Approximate values from a learned model for materials that may not exist

Q: What does ML-DD-RSH-CAM give for Sn vacancy in Ag2CdSnS4 (I-42m) (remark: further charges may be stable)?
A: The (0/-1) acceptor level above the valence band is 1.40 eV.

Q: What does ML-DFT-r2SCAN give for a Nb dopant on a Hf site (NbHf) in ferroelectric orthorhombic hafnium oxide (remark: further charges may be stable)?
A: The (0/-1) acceptor level above the valence band is 4.17 eV.

Q: What does ML-r²SCAN with HSE06 band edges give for a Zn dopant on an As site (ZnAs) in PtSi₃As₂ (P1, no. 1) (remark: further charges may be stable)?
A: The (0/-1) acceptor level above the valence band is 0.06 eV.

Q: What does ML-r²SCAN with HSE06 band edges give for an Ag dopant on a Si site (AgSi) in Ga₂SiS (I4̄2d, no. 122) (remark: further charges may be stable)?
A: The (0/-1) acceptor level above the valence band is 0.50 eV.

Task: estimate the ML-r²SCAN with HSE06 band edges result for Mg on La's site in Ba2LaTaO6 (P21/c) (remark: further charges may be stable).
Answer: (0/-1) acceptor level above the valence band 0.99 eV

Q: What does ML-DFT-HSE06 give for a N dopant on an O site (NO) in YBO₂Se (Cmc2₁, no. 36) (remark: further charges may be stable)?
A: The (0/-1) acceptor level above the valence band is 0.23 eV.

Task: estimate the ML-DD-RSH-CAM result for Ga on the Si site (GaSi) in Ga₄SiO₈ (C2/m, no. 12) (remark: further charges may be stable).
Answer: (0/-1) acceptor level above the valence band 2.07 eV

Task: estimate the ML-r²SCAN with HSE06 band edges result for a P dopant on a Se site (PSe) in iron diselenide (FeSe₂) (Pnnm, no. 58) (remark: further charges may be stable).
Answer: (0/-1) acceptor level above the valence band 0.70 eV

Q: What does ML-r²SCAN with HSE06 band edges give for C vacancy in C4H7O3N (P4/n) (remark: further charges may be stable)?
A: The (0/-1) acceptor level above the valence band is 4.16 eV.

Q: What does ML-DFT-HSE06 give for a B dopant on a P site (BP) in Be₂Ge₂AsP₃ (C2, no. 5) (remark: further charges may be stable)?
A: The (0/-1) acceptor level above the valence band is 0.27 eV.

Q: What does ML-DFT-HSE06 give for a N dopant on an O site (NO) in Tm₂CdO₂Cl₄ (P3̄m1, no. 164) (remark: further charges may be stable; 4f levels left out)?
A: The (0/-1) acceptor level above the valence band is 1.91 eV.

Q: What does ML-DD-RSH-CAM give for an Al dopant on a Ge site (AlGe) in Ge₃TeSe₂ (P3m1, no. 156) (remark: further charges may be stable)?
A: The (0/-1) acceptor level above the valence band is 0.27 eV.